Task: estimate the ML-DFT (r2SCAN) result for LuZr/amorphous HfO2 (remark: a learned potential made the glass).
Answer: unrelaxed work of separation 3.90 J/m²